Surrogate-model predictions

When the C_Si-Mo_Si complex in 4H-SiC is calculated with surrogate HSE06 (remark: shallow levels aren't counted), the E(+1/0) − E_VBM is 1.59 eV.

We ran surrogate HSE06 on Na on Hf's site next to S on O's site in polar orthorhombic HfO2 (remark: shallow levels aren't counted) and found that its ε(+5/+3) above the valence band maximum is 1.16 eV.